Properties predicted by machine learning for possibly hypothetical materials.

[ML-DFT (r2SCAN)] Bi1 Pa1 (Fm-3m): universal anisotropy index = 2.8
[ML-DFT (r2SCAN)] Co2 K1 Se2 (I4/mmm): hydrostatic bulk modulus = 43 GPa
[ML-DFT (r2SCAN)] Bi1 La2 O6 Sc1 (P2_1/c): hole density of states mass = 2.3 m_e
[ML-DFT (r2SCAN)] Al2 Hf3 Pd4 Ti9 (R-3m): cohesive energy = 5.1 eV/atom
[ML-DFT (r2SCAN)] Na1 O12 Sb4 Sr3 (Pmm2): longitudinal sound speed = 6.5 km/s
[ML-DFT (r2SCAN)] Mg6Ir5Cu (Cmmm): predicted band gap with spin-orbit coupling = 0.0 eV
[ML-DFT (r2SCAN)] Mg1 Sr3 Zn2 (P4/mmm): permittivity at 633 nm (ε1) = -6
[ML-DD-r²SCANH with spin-orbit coupling] Al1 Ge1 Se1 Si1 (P-3m1): excess of the least direct gap over the band gap by DD-r2SCANH = 0.39 eV
[ML-DFT (r2SCAN)] Ga3Fe2Rh5O10 (Amm2): permittivity at 633 nm (ε1) = 3
[ML-DFT (r2SCAN)] C3 Cd3 Cl2 (Cmcm), (010) face, from the bulk band edges: electron affinity = 4.4 eV
[ML-DFT (r2SCAN)] Ni1 Si3 Ti3 (C2/m): rms Fermi velocity = 2.2 ×10⁵ m/s
[ML-DFT (r2SCAN)] Si2 Sn1 V1 (Fm-3m): absorption of a small sphere in water (400 to 700 nm) = 9 μm²/μm³
[ML-r²SCAN shifted to the HSE06 gap] Mg2 S8 Ti3 Y1 (R-3m): predicted onset above band gap = 0.12 eV
[ML-HSE06+D3] S1 Se1 Te2 Zn4 (I-4): density = 5.5 g/cm³
[ML-DFT (r2SCAN)] CdZn3Se4 (Pm): largest longitudinal e = 0.1 C/m²
[ML-DFT (r2SCAN)] Sc2Rh3Sn (P-3m1): reflectance (450 nm) = 36 %
[ML-DFT (r2SCAN)] Hf1 Pt2 Te1 Zr7 (Cmme): absorption of a small sphere in water (700 to 1350 nm) = 4.4 μm²/μm³
[ML-r²SCAN+rVV10] CuTaSe3 (P21/m): elastic constant (C13) = 20 GPa
[ML-DFT (r2SCAN)] Al1 Mg1 Sr1 (C2/m): interband ε2 (1.5 eV) = 23
[ML-hybrid DFT (HSE06)] Cd4 O1 S3 (Pmn2_1), interstitial H (H_i) (remark: further charges may be stable): transition level below conduction band (+1/0) = 0.0 eV
[ML-r²SCAN+SOC] As1 F8 Mg1 O2 V1 (C2/m): valence spin splitting = 0.0 meV
[ML-r²SCAN+rVV10 and r²SCAN] Ag2In2SeS3 (C2): size of hydrostatic d = 0.3 pC/N
[ML-HSE06+SOC] junction between InP0.375As0.625 and Zn0.125Mg0.875S0.375Te0.625, pseudomorphic on Zn0.0625Mg0.9375Se(001): predicted first layer's gap = 0.7 eV
[ML-DFT (r2SCAN)] LuRe2Bi2IO11 (P4/nmm), at 300 K: frequency below which heat is carried (50%) = 46 cm-1